About these data: all values are estimated by a machine-learned model of the named method and are neither calculated nor measured. Some random noise has been added.

Using surrogate HSE06, we find that the neutral-interstitial binding energy for the defect in germanium made by adding a single C interstitial to the Si2V cluster is about 5.1 eV.
System: substitutional Bi on the Si site at the Si(001) face beneath a layer of Cr (bcc) (remark: an idealized interface); functional: surrogate r2SCAN; segregation energy (minimum dopant energy over interface sites minus its energy within the semiconductor): -0.4 eV.
Q: What is the surrogate HSE06 neutral binding energy (referenced to the two isolated neutral defects, positive if pairing is favoured) for a complex of C substituting for Mg and substitutional Re on the Mg site at nearest-neighbour separation in rock-salt MgO? A: about 3.4 eV.
With exchange and correlation described by surrogate HSE06, the pair binding energy (energy of the isolated neutral defects minus that of the neutral pair) for the Se-on-Si substitution as a nearest neighbour of one Cr atom in an interstitial position in Si (Fd-3m) is 0.7 eV.
The surrogate r2SCAN+rVV10 result for the relaxed interfacial work of separation of a film of Pt(111) on rhenium trioxide-type ReO3(110) with B at 0.83 monolayer coverage at the interface (remark: this method has passed no lab check, and failed one on pairs that react) is about 1.4 J/m2.
Estimated interfacial dopant segregation energy for substitutional P at the Rh2Si/Si(111) interface (remark: an idealized interface) (surrogate r2SCAN): about -1.3 eV.
Using surrogate HSE06, we find that the pairwise binding energy for the Li-on-Sr substitution and a single N interstitial side by side in SrTiO3 (I4/mcm) (remark: all defects neutral) is 1.2 eV.
Turning to the TiN(001)-on-Al-ended Ti2AlC(0001) (211 MAX structure) interface carrying H at an areal density of 7.2 nm^-2 (remark: not checked against measurements), the surrogate r2SCAN interfacial work of separation amounts to 0.9 J/m².
Modelling a single Mn interstitial at the Zn/Si(110) interface (remark: an idealized interface) with surrogate r2SCAN, one finds that the segregation energy (negative when the best interface site is more stable than a site inside the semiconductor) is about -1.6 eV.
The surrogate r2SCAN minimum segregation energy (interface minus semiconductor interior, at the most favourable site) for N at a site normally held by Si at an interface site in the amorphous Ti0.8B0.2O1.63N0.18/SiGe(001) stack (remark: an idealized interface; a learned potential made the glass) is about -1.8 eV.
